Machine-learning estimates, not calculations

[ML-r²SCAN+rVV10] Ti(0001) coating on V2O5(001) (remark: this method failed a lab check: a work of adhesion's change between two substrates): ideal work of separation = 4.8 J m-2
[ML-r²SCAN+rVV10] cubic TiC(100) deposited on cubic NiAl(110): ideal work of separation = 2.5 J m-2
[ML-r²SCAN+rVV10] Fm-3m Au(110) on Fddd TiGe2(010): ideal work of separation = 2.3 J m-2
[ML-r²SCAN+rVV10] tetragonal V3B2(201) deposited on cubic BaZrO3(110) (remark: this method failed a lab check: work of separation): ideal work of separation = 2.6 J m-2
[ML-r²SCAN+rVV10] orthorhombic Fe3Al2Si4(010) deposited on rhombohedral Cs2O(0001) (remark: this method failed a lab check: work of separation): ideal work of separation = 0.6 J m-2
[ML-r²SCAN+rVV10] γ′-Cu3Al(100) deposited on cubic Mo3Ga(110): ideal work of separation = 4.3 J m-2
[ML-r²SCAN+rVV10] 1T'-MoTe2(001) deposited on monoclinic NbSb2(001): ideal work of separation = 1.2 J m-2
[ML-r²SCAN+rVV10] antiperovskite Ti3AlN(110) deposited on monoclinic Ba3As14(010) (remark: this method failed a lab check: work of separation): ideal work of separation = 3.2 J m-2
[ML-r²SCAN+rVV10] cubic Co2MnSi(211) deposited on fcc Au(100): ideal work of separation = 3 J m-2
[ML-r²SCAN+rVV10] CuZn(110) coating on N-terminated Ta2N(0001) (remark: this method has passed no lab check, and failed one on pairs that react): ideal work of separation = 1.8 J m-2
[ML-r²SCAN+rVV10] tetragonal TlInSe2(100) deposited on tetragonal Ag2BaGeS4(100): ideal work of separation = 0.7 J m-2
[ML-r²SCAN+rVV10] P6/mmm NbAu2(11-20) on Im-3m Na(100): ideal work of separation = 1.6 J m-2
[ML-r²SCAN+rVV10] Tl(0001) coating on ZrSi2(001) (remark: this method has passed no lab check, and failed one on pairs that react): ideal work of separation = 1.2 J m-2
[ML-r²SCAN+rVV10] hexagonal YCu5(0001) deposited on γ′-Cu3Al(001): ideal work of separation = 3.3 J m-2
[ML-r²SCAN+rVV10] cubic ScS(100) deposited on hexagonal Sr(10-10): ideal work of separation = 0.9 J m-2
[ML-r²SCAN+rVV10] tetragonal YSi2(103) deposited on L12 CuAu3(111): ideal work of separation = 2.1 J m-2
[ML-r²SCAN+rVV10] Pm-3m ScAl3(110) on Im-3m Ta(110): ideal work of separation = 3.5 J m-2
[ML-r²SCAN+rVV10] hexagonal Co(10-11) deposited on orthorhombic Nb2C(100): ideal work of separation = 3.3 J m-2
[ML-r²SCAN+rVV10] Pt(001) coating on PbF2(111) (remark: this method failed a lab check: a work of adhesion's change between two substrates): ideal work of separation = 0.8 J m-2
[ML-r²SCAN+rVV10] CuPd(110) coating on LiNbO3(11−20) (remark: this method failed a lab check: a work of adhesion's change between two substrates): ideal work of separation = 0.9 J m-2
[ML-r²SCAN+rVV10] P63/mcm Nb5N6(10-10) on Fm-3m Rh(100): ideal work of separation = 4.7 J m-2
[ML-r²SCAN+rVV10] cubic Li2S(111) deposited on cubic BaSnO3(100): ideal work of separation = 1.2 J m-2
[ML-r²SCAN+rVV10] CuAu(101) coating on tungsten carbide-type TaN(10−10) (remark: this method has passed no lab check, and failed one on pairs that react): ideal work of separation = 1.4 J m-2
[ML-r²SCAN+rVV10] L12 ThRh3(110) deposited on cubic CoGa(110): ideal work of separation = 4.2 J m-2